Surrogate-model predictions for real and hypothetical materials

[ML-r2SCAN+rVV10] AlSrTeAsS8 (P1): cohesion energy = 3.67 eV per atom